CeTi₃Si₃PbO₁₆(110) surface (space group #15) | an ML model of the study of adsorption in HSE06+D4 (starting from r2SCAN's structures) | adsorption energy of NH3 by HSE06+D4 -1.7 eV
VMo₁₂Si₂₃ (vanadium molybdenum silicide) (space group #1), (101̄) surface | ML-RPBE | adsorption energy of OH by RPBE -0.6 eV